Estimated by a model fitted to DFT

Pd3Sn(111) [Pm-3m]/NaBr(100) [Fm-3m] junction | ML-predicted r2SCAN+rVV10 (remark: this method failed a lab check: work of separation) | work of separation W_sep 0.5 J/m^2
Ti2N(110) [P4_2/mnm]/Sr3SnO(100) [Pm-3m] junction | ML-predicted r2SCAN+rVV10 | work of separation W_sep 2 J/m^2
Rb2SnCl6(111) [Fm-3m]/Li2Te(111) [Fm-3m] junction | ML-predicted r2SCAN+rVV10 | work of separation W_sep 0.3 J/m^2
Al(111)/zircon-type HfSiO4(101) interface | ML-predicted r2SCAN+rVV10 (remark: this method failed a lab check: a work of adhesion's change between two substrates) | work of separation W_sep 1.2 J/m^2
Pnma Ca3AsN(100) on Fm-3m Li3Sb(110) | ML-predicted r2SCAN+rVV10 | work of separation W_sep 1 J/m^2
ZnSnP2(101) [I-42d]/ScPO4(100) [I4_1/amd] junction | ML-predicted r2SCAN+rVV10 | work of separation W_sep 0.4 J/m^2
YP(100) [Fm-3m]/Ta(110) [Im-3m] junction | ML-predicted r2SCAN+rVV10 | work of separation W_sep 2.7 J/m^2
AgCl(100) [Fm-3m]/CdSe(100) [F-43m] junction | ML-predicted r2SCAN+rVV10 | work of separation W_sep 0.6 J/m^2
Cmcm YGe(010) on P63/mmc Co(0001) | ML-predicted r2SCAN+rVV10 | work of separation W_sep 3.2 J/m^2
Ir2P(111) [Fm-3m]/Al(100) [Fm-3m] junction | ML-predicted r2SCAN+rVV10 | work of separation W_sep 3.8 J/m^2
PrMg(100) [Pm-3m]/PtIn2(111) [Fm-3m] junction | ML-predicted r2SCAN+rVV10 | work of separation W_sep 2.2 J/m^2
AgInO2(01-12) [R-3m]/SnO2(100) [P4_2/mnm] junction | ML-predicted r2SCAN+rVV10 | work of separation W_sep 1.2 J/m^2
SnSe(010) [Cmcm]/Na3As(0001) [P6_3/mmc] junction | ML-predicted r2SCAN+rVV10 | work of separation W_sep 0.5 J/m^2
YSi2(001) [I4_1/amd]/AlInP2(100) [P-4m2] [zincblende (110)] junction | ML-predicted r2SCAN+rVV10 (remark: this method failed a lab check: work of separation) | work of separation W_sep 1 J/m^2
Pd(111) [Fm-3m]/NaCl(110) [Fm-3m] junction | ML-predicted r2SCAN+rVV10 (remark: this method failed a lab check: work of separation) | work of separation W_sep 0.7 J/m^2
P63/mmc NiSb(10-11) on Pnma BiF3(100) | ML-predicted r2SCAN+rVV10 (remark: this method failed a lab check: work of separation) | work of separation W_sep 0.7 J/m^2
I4/mcm Ta2Ni(110) on Pm-3m HoRh(110) | ML-predicted r2SCAN+rVV10 | work of separation W_sep 3.9 J/m^2
BaNbO3(100) [Pm-3m]/ZrRh3(111) [Pm-3m] junction | ML-predicted r2SCAN+rVV10 | work of separation W_sep 2.7 J/m^2
Fd-3m YRh2(110) on R3c Ag3AsSe3(11-20) | ML-predicted r2SCAN+rVV10 (remark: this method failed a lab check: work of separation) | work of separation W_sep 2.2 J/m^2
TiB(001) [Pnma]/SrHBr(001) [P4/nmm] junction | ML-predicted r2SCAN+rVV10 (remark: this method failed a lab check: work of separation) | work of separation W_sep 0.7 J/m^2
Im-3m Fe(111) on Fm-3m Au(110) | ML-predicted r2SCAN+rVV10 | work of separation W_sep 3.4 J/m^2
V2O5(001) [P2_1/m]/Cu2ZnSiS4(010) [Pmn2_1] junction | ML-predicted r2SCAN+rVV10 | work of separation W_sep 0.6 J/m^2
PdCu3(110) [Pm-3m]/PtTe2(0001) [P-3m1] junction | ML-predicted r2SCAN+rVV10 | work of separation W_sep 1.7 J/m^2
P-6m2 TaN(10-10) on P42/nmc HgI2(001) | ML-predicted r2SCAN+rVV10 (remark: this method failed a lab check: work of separation) | work of separation W_sep 0.3 J/m^2
Pm-3n Nb3Ge(100) on P4/mbm RbAlF4(001) | ML-predicted r2SCAN+rVV10 (remark: this method failed a lab check: work of separation) | work of separation W_sep 0.3 J/m^2
Mo2N(001) [I4_1/amd]/NbRh3(100) [Pm-3m] junction | ML-predicted r2SCAN+rVV10 | work of separation W_sep 4.2 J/m^2
Fm-3m PtIn2(111) on Pmmn RuB2(001) | ML-predicted r2SCAN+rVV10 | work of separation W_sep 2.4 J/m^2
Ni3N(0001) [P6_322]/SrZnF4(001) [I4_1/a] junction | ML-predicted r2SCAN+rVV10 (remark: this method failed a lab check: work of separation) | work of separation W_sep 0.7 J/m^2
LaSF(001) [P4/nmm]/Bi2O2Se(103) [I4/mmm] junction | ML-predicted r2SCAN+rVV10 | work of separation W_sep 1 J/m^2
Hf2N2S(0001) [P-3m1]/AlSb(110) [F-43m] junction | ML-predicted r2SCAN+rVV10 | work of separation W_sep 0.6 J/m^2
FeAl3Si2(100) [Pbcn]/FePd(001) [P4/mmm] junction | ML-predicted r2SCAN+rVV10 | work of separation W_sep 3.7 J/m^2
Mg(10-11) [P6_3/mmc]/Co2Si(001) [Pnma] junction | ML-predicted r2SCAN+rVV10 | work of separation W_sep 2.6 J/m^2